amorphous Pb<sub>0.6</sub>Sr<sub>0.25</sub>Ta<sub>0.15</sub>O<sub>1.23</sub> by ML-r²SCAN+rVV10 (remark: a learned potential made the glass) → density 7.47 g/cm^3
NbCrO2 (P4/mmm), (100) surface by an ML model of the study of adsorption in HSE06 (starting from r²SCAN's structures) → F adsorption energy (HSE06) -1.86 eV
In<sub>x</sub>Ga<sub>1−x</sub>P (x = 0.6875)/Al<sub>x</sub>Ga<sub>1−x</sub>As (x = 0.9375) heterostructure, strained to GaAs (001) by ML-HSE06+SOC (remark: this method failed a lab check) → valence band offset (In<sub>0.6875</sub>Ga<sub>0.3125</sub>P relative to Al<sub>0.9375</sub>Ga<sub>0.0625</sub>As) 0.11 eV
LaAg<sub>2</sub>Bi<sub>2</sub> (Cmcm, orthorhombic) by ML-DFT (r2SCAN) → G 27.1 GPa